A fitted model's guesses (not calculations).

1. Cs2MnV2O6Br2 (space group Cmm2), Cs on V's site, in the growth that favours it most: ML-r2SCAN with HSE06 band edges (remark: further charges may be stable) defect formation energy at mid-gap 4.4 eV
2. Sn2SBr2 (space group R-3m, rhombohedral), Cl_{i}: an ML model of the study of a defect (r2SCAN+rVV10, against HSE06's band edges) (remark: further charges may be stable) defect formation energy E_f (EF at midgap, most favorable chemical potentials) 0.9 eV
3. Ca2HgAs2 (space group Cmc21), Ca vacancy, in the growth that favours it most: ML-r2SCAN+rVV10 with HSE06 band edges (remark: further charges may be stable) defect formation energy at mid-gap 1.3 eV
4. AlIrTiMg (space group F-43m, cubic), Mn_{Al}, in the growth limit that most favours this defect: ML-r2SCAN with HSE06 band edges (remark: further charges may be stable) defect formation energy at mid-gap 0.3 eV
5. ordered RuSe0.5S1.5 (space group P21, monoclinic), La_{Ru}: an ML model of the study of a defect (r2SCAN, against HSE06's band edges) (remark: further charges may be stable) defect formation energy E_f (EF at midgap, most favorable chemical potentials) 3.9 eV
6. IrScSr4Sb2O12 (space group R-3, rhombohedral), Li_{Sr}, in the growth limit that most favours this defect: ML-r2SCAN with HSE06 band edges (remark: further charges may be stable) defect formation energy at mid-gap 0.2 eV
7. Mg4In2Ge2W2O17 (space group Pca21, orthorhombic), In_{i}, in the growth limit that most favours this defect: ML-r2SCAN with HSE06 band edges (remark: further charges may be stable) defect formation energy at mid-gap 1.1 eV
8. Cu3TaSe4 (space group P-43m), interstitial Ta, in the growth that favours it most: ML-r2SCAN with HSE06 band edges (remark: further charges may be stable) defect formation energy at mid-gap 4.1 eV
9. Mo4BiCs5O16 (space group C2/c, monoclinic), F_{O}, in the growth limit that most favours this defect: ML-r2SCAN with HSE06 band edges (remark: further charges may be stable) defect formation energy at mid-gap 0.2 eV
10. InSc3S6 (space group C2/c, monoclinic), Sc_{S}, in the growth limit that most favours this defect: ML-r2SCAN with HSE06 band edges (remark: further charges may be stable) defect formation energy at mid-gap 2.6 eV
11. TlCs3As2 (space group P-1, triclinic), Tl_{As}, in the growth limit that most favours this defect: ML-r2SCAN+rVV10 with HSE06 band edges (remark: further charges may be stable) defect formation energy at mid-gap 0.7 eV
12. V2Zn4O9 (space group P21, monoclinic), Cl_{O}, in the growth limit that most favours this defect: ML-r2SCAN with HSE06 band edges (remark: further charges may be stable) defect formation energy at mid-gap 0.8 eV
13. WCu2S4 (space group Cc, monoclinic), Ga_{S}, in the growth limit that most favours this defect: ML-r2SCAN+rVV10 with HSE06 band edges (remark: further charges may be stable) defect formation energy at mid-gap 4.1 eV
14. Zn3Mg2Ba4Si3F30 (space group C2, monoclinic), Si_{Zn}, in the growth limit that most favours this defect: ML-r2SCAN with HSE06 band edges (remark: further charges may be stable) defect formation energy at mid-gap 0.0 eV
15. Ho2S3 (space group R-3c, rhombohedral), N_{S}, in the growth limit that most favours this defect: ML-r2SCAN with HSE06 band edges (remark: further charges may be stable) defect formation energy at mid-gap 1.5 eV
16. Ca4SiN4 (space group P21/c, monoclinic), Cr_{Ca}, in the growth limit that most favours this defect: ML-r2SCAN with HSE06 band edges (remark: further charges may be stable) defect formation energy at mid-gap 1.6 eV
17. YLi3S3 (space group C2/m, monoclinic), Li_{i}, in the growth limit that most favours this defect: ML-r2SCAN with HSE06 band edges (remark: further charges may be stable) defect formation energy at mid-gap -0.7 eV
18. SnZrO4 (space group Cmmm, orthorhombic), Mn_{i}: an ML model of the study of a defect (r2SCAN, against HSE06's band edges) (remark: further charges may be stable) defect formation energy E_f (EF at midgap, most favorable chemical potentials) 0.1 eV
19. UAg2F8 (space group I4/mmm, tetragonal), V_{Ag}, in the growth limit that most favours this defect: ML-r2SCAN with HSE06 band edges (remark: further charges may be stable) defect formation energy at mid-gap 0.4 eV
20. Al4GeO8 (space group C2/m), V on Al's site, in the growth that favours it most: ML-r2SCAN with HSE06 band edges (remark: further charges may be stable) defect formation energy at mid-gap 0.5 eV
21. Sn2Mg2As3P (space group C2, monoclinic), Al_{i}, in the growth limit that most favours this defect: ML-r2SCAN+rVV10 with HSE06 band edges (remark: further charges may be stable) defect formation energy at mid-gap 3.1 eV
22. high-temperature BaSiO3, Al_{Si}: an ML model of the study of a defect (r2SCAN, against HSE06's band edges) (remark: further charges may be stable) defect formation energy E_f (EF at midgap, most favorable chemical potentials) 0.4 eV
23. SnAl4Se7 (space group Pc, monoclinic), Co_{Sn}, in the growth limit that most favours this defect: ML-r2SCAN+rVV10 with HSE06 band edges (remark: further charges may be stable) defect formation energy at mid-gap 0.9 eV
24. Ag3K3As2 (space group R-3m, rhombohedral), S_{As}, in the growth limit that most favours this defect: ML-r2SCAN+rVV10 with HSE06 band edges (remark: further charges may be stable) defect formation energy at mid-gap 1.1 eV
25. Hf2Y2O5S2 (space group I4/mmm, tetragonal), Mn_{Hf}, in the growth limit that most favours this defect: ML-r2SCAN with HSE06 band edges (remark: further charges may be stable) defect formation energy at mid-gap 1.3 eV
26. BaAgScS3 (space group Pnma), S vacancy, in the growth that favours it most: ML-r2SCAN+rVV10 with HSE06 band edges (remark: further charges may be stable) defect formation energy at mid-gap 2.0 eV
27. MgY2Te4 (space group Fd-3m, cubic), Y_{i}, in the growth limit that most favours this defect: ML-r2SCAN+rVV10 with HSE06 band edges (remark: further charges may be stable) defect formation energy at mid-gap -0.4 eV
28. TiCa2Se4 (space group Pnma, orthorhombic), F_{i}: an ML model of the study of a defect (r2SCAN+rVV10, against HSE06's band edges) (remark: further charges may be stable) defect formation energy E_f (EF at midgap, most favorable chemical potentials) 1.0 eV
29. In3GaP4 (space group P-43m), Pt on In's site: an ML model of the study of a defect (r2SCAN, against HSE06's band edges, with one trapped carrier's self-interaction removed) (remark: further charges may be stable) defect formation energy E_f (EF at midgap, most favorable chemical potentials) 2.7 eV
30. BaB2Se4 (space group Cc, monoclinic), Ni_{B}, in the growth limit that most favours this defect: ML-r2SCAN+rVV10 with HSE06 band edges (remark: further charges may be stable) defect formation energy at mid-gap 0.8 eV
31. MgHgGe2P4 (space group I-4), Ge on Mg's site, in the growth that favours it most: ML-r2SCAN with HSE06 band edges (remark: further charges may be stable) defect formation energy at mid-gap 1.0 eV
32. Cd6Mg2TeSe7 (space group P1, triclinic), Mg_{Cd}, in the growth limit that most favours this defect: ML-r2SCAN+rVV10 with HSE06 band edges (remark: further charges may be stable) defect formation energy at mid-gap 0.0 eV